Estimates for ideal, clean interfaces

ML-predicted r²SCAN+rVV10 run on α-Ti3AlC2(0001) on hexagonal TaSi2(0001) finished: work of separation = 4.68 J/m2
ML-predicted r²SCAN+rVV10 run on P4132 Mo3Al2C(110) on I-42d ZnSiAs2(110) (remark: this method failed a lab check: work of separation) finished: work of separation = 2.16 J/m2
ML-predicted r²SCAN+rVV10 run on hexagonal FeSn(0001) on orthorhombic BaCl2(001) (remark: this method failed a lab check: work of separation) finished: work of separation = 0.51 J/m2
ML-predicted r²SCAN+rVV10 run on hexagonal TaB2(10-11) on rhombohedral RbHoSe2(10-14) (remark: this method failed a lab check: work of separation) finished: work of separation = 0.85 J/m2
ML-predicted r²SCAN+rVV10 run on Ccce AuSn4(001) on P-3m1 Ag2F(01-11) finished: work of separation = 1.06 J/m2
ML-predicted r²SCAN+rVV10 run on trirutile ZnSb2O6(100) on rhombohedral KLaTe2(10-14) finished: work of separation = 1.09 J/m2
ML-predicted r²SCAN+rVV10 run on orthorhombic PtSi(100) on orthorhombic SrCaSn(100) (remark: this method failed a lab check: work of separation) finished: work of separation = 1.86 J/m2
ML-predicted r²SCAN+rVV10 run on P-4m2 Ga2AsP(100) [zincblende (110)] on P63/mmc YSF(10-10) finished: work of separation = 0.76 J/m2